{"compound": "Ge/Si0.875Ge0.125 on Si(001)", "method": "ML-HSE06 + spin-orbit coupling", "remark": "this method failed a lab check", "hole barrier from the first layer into the second [eV]": 0.93}
{"compound": "InxAl1−xAs (x = 0.1875)–In0.375Ga0.625As0.5625P0.4375 heterointerface (substrate: InP(001))", "method": "ML-HSE06 + spin-orbit coupling", "remark": "this method failed a lab check", "hole barrier from the first layer into the second [eV]": -0.30}
{"compound": "In0.1875Ga0.8125As0.6875P0.3125–In0.125Al0.3125Ga0.5625As0.5625Sb0.4375 heterointerface (substrate: GaP0.5625Sb0.4375(110))", "method": "ML-HSE06 + spin-orbit coupling", "remark": "this method failed a lab check", "hole barrier from the first layer into the second [eV]": -0.52}
{"compound": "In0.8125Ga0.1875As0.0625P0.9375–InxAl1−xSb (x = 0.0625) heterointerface (substrate: ZnTe(001))", "method": "ML-HSE06 + spin-orbit coupling", "remark": "this method failed a lab check", "hole barrier from the first layer into the second [eV]": -0.54}